Machine-learning estimates, not calculations

Q: What does surrogate r2SCAN+rVV10 give for cubic ZnS(110)/trigonal SnSe2(0001)?
A: The W_sep is 0.21 J/m^2.

Task: estimate the surrogate r2SCAN+rVV10 result for I4/m Ti5Se4(100) on I4/mmm In(101).
Answer: W_sep 0.92 J/m^2

Task: estimate the surrogate r2SCAN+rVV10 result for W(110) bonded to CaMoO4(112) (remark: this method failed a lab check: a work of adhesion's change between two substrates).
Answer: W_sep 1.31 J/m^2

Task: estimate the surrogate r2SCAN+rVV10 result for δ-NbN(100)/rock-salt TbTe(100).
Answer: W_sep 1.19 J/m^2

Q: What does surrogate r2SCAN+rVV10 give for cubic FeCo(110)/hexagonal YB2(11-20)?
A: The W_sep is 3.03 J/m^2.

Task: estimate the surrogate r2SCAN+rVV10 result for P-3m1 Ni2In3(10-10) on Pm-3m NdZn(111).
Answer: W_sep 2.75 J/m^2

Task: estimate the surrogate r2SCAN+rVV10 result for hexagonal Co(10-10)/orthorhombic Sb2Se3(101) (remark: this method failed a lab check: work of separation).
Answer: W_sep 2.12 J/m^2

Q: What does surrogate r2SCAN+rVV10 give for Au(111) bonded to Li2O(111) (remark: this method failed a lab check: a work of adhesion's change between two substrates)?
A: The W_sep is 0.64 J/m^2.